## amorphous Al59La34Ta7 oxide
ML-hybrid DFT (HSE06) results
remark: a learned potential made the glass
predicted bandgap energy with band tails included: 5.29 eV